Learned estimates of DFT results for known or invented materials (not first-principles results)

We ran ML-DFT-r2SCAN on Y2InRhO6 [#14] and found that its m*_DOS (electrons) is 4 m_0.
We ran ML-r2SCAN+rVV10 on CsRbNa2TiO4 [#46] and found that its m*_DOS (electrons) is 0.5 m_0.
We ran ML-DFT-r2SCAN on BaY6Si3B6O24Cl2 [#156] and found that its m*_DOS (electrons) is 1.2 m_0.
When aluminum metaborate (AlB3O6) [#2] is calculated with ML-r2SCAN+rVV10, the m*_DOS (electrons) is 0.6 m_0.